# Approximate values from a learned model for real and hypothetical materials

Task: estimate the ML-PBEsol + SOC result for GeSnTb (Cmcm, #63).
Answer: bulk resistivity at room temperature 19.3 μΩ cm

Task: estimate the ML-DFT (r2SCAN) result for LaRhGa5 (P4/mmm).
Answer: bulk resistivity at room temperature 19.6 μΩ cm